Properties predicted by machine learning for materials that may not exist (not calculations):

According to ML-r2SCAN, KHf$_2$Sc$_2$NbS$_5$ in Pmmm, #47 has an estimated VBM–CBM gap of 0.00 eV.
According to ML-r2SCAN, a (001) slab of Ag$_2$MgGeTe$_4$ in I$\bar{4}$2m, #121 has a surface energy σ of 0.24 J/m².
At the ML-r2SCAN level, amorphous WCoP (atomic ratio W:Co:P = 83:4:13) (remark: a learned potential made the glass) shows a density of 16.65 g/cm³.
At the ML-r²SCAN+U level, Li2MoBr6 in P42/mnm shows a formation energy of -1.13 eV/atom.
According to ML-r2SCAN, amorphous W59Cr12N29 (remark: a learned potential made the glass; the modulus is about 15% above a fully relaxed glass's) has a Young modulus of 225 GPa.
At the ML-r²SCAN+rVV10 level, the trigonal MgCl$_2$(0001)/hexagonal SrP(10$\bar{1}$0) interface (remark: this method failed a lab check) shows an ideal work of separation (W$_{sep}$) of 0.31 J/m².
According to ML-r2SCAN, a (101) slab of Pu$_2$Si$_2$O$_7$ in C2/m, #12 (from the bulk band edges) has an IP of 4.34 eV.
At the ML-r2SCAN level, the (111) surface of Mo3Si in Pm-3n shows a work function Φ of 4.13 eV.
According to ML-r²SCAN with HSE06 band edges, Si on Ga's site in GaAl3P4 in P-43m (remark: further charges may be stable) has a (0/+1) CTL above the VBM of 2.22 eV.
At the ML-r²SCAN+U+rVV10 level, CsAs$_2$Cl$_7$ in P2/c, #13 shows a shear modulus of 6.0 GPa.
At the ML-r2SCAN level, ScMnSe$_2$ in Imm2, #44 shows an estimated VBM–CBM gap of 0.04 eV.
At the ML-r2SCAN level, AgHg$_2$AlSe$_4$ in I$\bar{4}$, #82 shows a static dielectric constant κ of 16.7.